Machine-learning estimates, not calculations

wurtzite GaN (P63mc), Ag on Ga's site next to a vacancy of Ga / surrogate DFT-HSE06 (remark: shallow levels aren't counted) / transition level above valence band (-2/-3): 2.46 eV
monoclinic HfO2 (P21/c), As on O's site next to a vacancy of Hf / surrogate DFT-HSE06 (remark: shallow levels aren't counted) / transition level above valence band (-2/-3): 3.33 eV
β-gallium(III) oxide (C2/m), boron–hafnium defect pair (BGa–HfGa) / surrogate DFT-HSE06 (remark: shallow levels aren't counted) / transition level above valence band (+2/+1): 0.28 eV
cubic indium(III) oxide, carbon–phosphorus defect pair (CIn–PO) / estimated DFT-HSE06 (remark: shallow levels aren't counted) / transition level above valence band (+6/+4): 0.96 eV
monoclinic IGZO (P2/m), chromium–nitrogen defect pair (Cr_i–N_i), chemically ordered alloy / surrogate DFT-HSE06 (remark: shallow levels aren't counted) / transition level above valence band (+4/+3): 0.31 eV
low quartz (silicon dioxide), beryllium–phosphorus defect pair (BeSi–PSi) / ML-predicted DFT-HSE06 (remark: shallow levels aren't counted) / transition level above valence band (+1/0): 1.08 eV
α-quartz germania (P3_121), magnesium–titanium defect pair (MgGe–TiGe) / ML-DFT-HSE06 (remark: shallow levels aren't counted) / transition level above valence band (+1/0): 0.94 eV
4H-SiC (P63mc), Li on Si's site next to Mg on Si's site / surrogate DFT-HSE06 (remark: shallow levels aren't counted) / transition level above valence band (-3/-4): 2.16 eV
corundum (aluminum oxide), manganese–oxygen defect pair (Mn_Al–O_i) / ML-predicted DFT-HSE06 (remark: shallow levels aren't counted) / transition level above valence band (+1/0): 2.03 eV
zinc-blende InP (F-43m), Ni on In's site next to a vacancy of In / ML-DFT-HSE06 (remark: shallow levels aren't counted) / transition level above valence band (+1/0): 0.04 eV
beta-silicon nitride (P6_3/m), gallium–hydrogen defect pair (Ga_N–H_i) / ML-predicted DFT-HSE06 (remark: shallow levels aren't counted) / transition level above valence band (0/-1): 3.19 eV
diamond cubic Si (Fd-3m), interstitial O next to interstitial vanadium (V, which isn't a vacancy) / ML-predicted DFT-HSE06 (remark: shallow levels aren't counted) / transition level above valence band (+1/0): 1.1 eV
wurtzite zinc(II) oxide (P6_3mc), vacancy–chromium defect pair (V_Zn–Cr_i) / ML-predicted DFT-HSE06 (remark: shallow levels aren't counted) / transition level above valence band (+2/+1): 0.34 eV
HfZrO4 (Pc), vacancy of Hf next to interstitial O, an ordered alloy / estimated DFT-HSE06 (remark: shallow levels aren't counted) / transition level above valence band (0/-1): 1.83 eV
diamond-cubic Ge (Fd-3m), interstitial Cu next to interstitial Fe / surrogate DFT-HSE06 (remark: shallow levels aren't counted) / transition level above valence band (+2/+1): 0.19 eV
anatase TiO2 (I41/amd), Al on Ti's site next to Fe on Ti's site / ML-estimated DFT-HSE06 (remark: shallow levels aren't counted) / transition level above valence band (-1/-2): 1.57 eV